ML-r2SCAN+U and HSE06 gives Ni3Fr4F10 in P2, no. 3 a static ε_r of 7.1.